Predictions of a model fitted to DFT for materials that may not exist (not simulated directly):

1. SrAgAsO4 [Cmcm], Si on As's site: ML-r²SCAN with HSE06 band edges (remark: further charges may be stable) acceptor level (0/1-) above E$_{v}$ 1.2 eV
2. TaOF3 [P21/c], interstitial F: ML-HSE06 (remark: further charges may be stable) acceptor level (0/1-) above E$_{v}$ 2.5 eV
3. NH$_{4}$In$_{4}$IBr$_{4}$ [P$\bar{4}$], Br vacancy (V$_\text{Br}$): ML-HSE06 (remark: further charges may be stable) acceptor level (0/1-) above E$_{v}$ 1.8 eV
4. PtGeSe [Pca2$_{1}$], P at the Se position (P$_\text{Se}$): ML-HSE06 (remark: further charges may be stable) acceptor level (0/1-) above E$_{v}$ 0.0 eV
5. alpha-hafnium tungstate, Nb at the Hf position (Nb$_\text{Hf}$): ML-r²SCAN with HSE06 band edges (remark: further charges may be stable) acceptor level (0/1-) above E$_{v}$ 4.5 eV
6. wurtz-stannite Cu$_{2}$CdSiSe$_{4}$, Sb at the Cd position (Sb$_\text{Cd}$): ML-DD-RSH-CAM (remark: further charges may be stable) acceptor level (0/1-) above E$_{v}$ 1.8 eV
7. BaZnSnS4 [Fdd2], N on S's site: ML-HSE06 (remark: further charges may be stable) acceptor level (0/1-) above E$_{v}$ 1.2 eV
8. PmAsO4 [I41/amd], interstitial O: ML-r²SCAN with HSE06 band edges (remark: further charges may be stable; 4f levels left out) acceptor level (0/1-) above E$_{v}$ 3.3 eV
9. KCdP$_{3}$O$_{9}$ [Pnma], Pr at the Cd position (Pr$_\text{Cd}$): ML-r²SCAN with HSE06 band edges (remark: further charges may be stable; 4f levels left out) acceptor level (0/1-) above E$_{v}$ 5.6 eV
10. HfZr$_{3}$O$_{8}$ [I$\bar{4}$2m], Nb at the Hf position (Nb$_\text{Hf}$): ML-r²SCAN with HSE06 band edges (remark: further charges may be stable) acceptor level (0/1-) above E$_{v}$ 4.4 eV
11. TeW$_{3}$O$_{12}$ [R$\bar{3}$m], H interstitial (H$_\text{i}$): ML-HSE06 (remark: further charges may be stable) acceptor level (0/1-) above E$_{v}$ 3.1 eV
12. SrTiSiO5 [C2/c], Cr on Ti's site: ML-r²SCAN with HSE06 band edges (remark: further charges may be stable) acceptor level (0/1-) above E$_{v}$ 2.5 eV